Surrogate-model predictions

Task: estimate the ML-r2SCAN result for a-Zr-Hf-B (40 at.% Hf and 16 at.% B, balance Zr) (remark: a learned potential made the glass).
Answer: formation energy 0.0 eV/atom

Task: estimate the ML-r2SCAN+rVV10 result for melt-quenched amorphous Si27.1Lu7Al4.6O40.4N20.8 (remark: a learned potential made the glass).
Answer: formation energy -2.4 eV/atom

Task: estimate the ML-r2SCAN+rVV10 result for amorphous W13Se87 (remark: a learned potential made the glass).
Answer: formation energy -0.1 eV/atom

Q: What does ML-r2SCAN+rVV10 give for amorphous Ge29In11S60 (remark: a learned potential made the glass)?
A: The formation energy is -0.3 eV/atom.